formula  space group  method  refractive index n
TiO(NO₃)₂  I2₁2₁2₁, #24  ML-HSE06  1.75
TcPbSbO₆  C2/c, #15  ML-r2SCAN+U and HSE06  2.29
GeC  F4̄3m, #216  ML-r²SCAN  2.77
Sr₃CaCoO₆  R3̄c, #167  ML-HSE06  2.07
Li₂SnGeS₄  Pmn2₁, #31  ML-r²SCAN  2.45
B₂Si₄CN₆  P2₁/c, #14  ML-r²SCAN  2.05
LiPd₂S₃  P3, #143  ML-r²SCAN  3.91
La₂CaO₄  P6₃/mmc, #194  ML-HSE06, on the structure from r2SCAN+U, of the electrons alone, at long wavelengths  1.94